ML-r2SCAN+U predicts that the (01-12) facet of CuZnVO4 [R-3] (from the bulk band edges) has a VBM depth below vacuum of 5.7 eV.

ML-r2SCAN meta-GGA predicts that SrCa2Nb2Ni2F19 [C2/c] has an electron effective mass m* of 31 m₀.

ML-r2SCAN meta-GGA predicts that a dilute Cu solute in Sr [Fm-3m] has an impurity solution energy relative to its pure element of 0.9 eV.

ML-r2SCAN meta-GGA gives CsVWO6 [Pnma] a r2SCAN-calculated ε_inf of 4.0.